Machine-learning estimates, not calculations

## cubic HfRu(100) deposited on orthorhombic NiSi(001)
ML-estimated r2SCAN+rVV10 results
work of separation: 4.48 J/m²

## CoAl(110) on an Al-terminated LiAlO2(101) substrate
ML-estimated r2SCAN+rVV10 results
remark: this method failed a lab check: a work of adhesion's change between two substrates
work of separation: 1.59 J/m²

## P6/mmm ZrB2(11-20) on I4/mmm Ba2HfS4(001)
ML-estimated r2SCAN+rVV10 results
remark: this method failed a lab check: work of separation
work of separation: 1.26 J/m²

## monoclinic HfTe3(001) deposited on cubic VN(100)
ML-estimated r2SCAN+rVV10 results
work of separation: 1.07 J/m²

## Pm-3m PdCu3(110) on Pca21 HfO2(210)
ML-estimated r2SCAN+rVV10 results
remark: this method failed a lab check: work of separation
work of separation: 1.48 J/m²

## monoclinic ZrSe3(001) deposited on rhombohedral LaAlO3(11-20)
ML-estimated r2SCAN+rVV10 results
work of separation: 0.44 J/m²

## kagome CoSn(0001) deposited on tetragonal BaO2(001)
ML-estimated r2SCAN+rVV10 results
remark: this method failed a lab check: work of separation
work of separation: 0.62 J/m²

## R-3m Ca2Pt3O8(0001) on Pn-3m Cu2O(111)
ML-estimated r2SCAN+rVV10 results
work of separation: 0.86 J/m²

## cubic LaPb3(111) deposited on cubic Ir(111)
ML-estimated r2SCAN+rVV10 results
work of separation: 3.14 J/m²

## rock-salt ThSe(100) deposited on cubic NbC(100)
ML-estimated r2SCAN+rVV10 results
work of separation: 1.54 J/m²

## Heusler Co2MnGe(110) deposited on fcc Ag(110)
ML-estimated r2SCAN+rVV10 results
work of separation: 2.53 J/m²

## orthorhombic Sr2Nb2O7(010) deposited on PuBr3-type DyCl3(001)
ML-estimated r2SCAN+rVV10 results
work of separation: 0.28 J/m²

## B2 YAg(111) deposited on hexagonal PbI2(0001) [4H polytype]
ML-estimated r2SCAN+rVV10 results
remark: this method failed a lab check: work of separation
work of separation: 0.87 J/m²

## orthorhombic PbCl2(001) deposited on tetragonal Bi2O2Te(101)
ML-estimated r2SCAN+rVV10 results
work of separation: 0.31 J/m²

## Ga(010) on a K-terminated KMgF3(001) substrate
ML-estimated r2SCAN+rVV10 results
remark: this method failed a lab check: a work of adhesion's change between two substrates
work of separation: 0.3 J/m²

## L12 Ni3Si(100) deposited on tetragonal AgYTe2(001)
ML-estimated r2SCAN+rVV10 results
remark: this method failed a lab check: work of separation
work of separation: 2.13 J/m²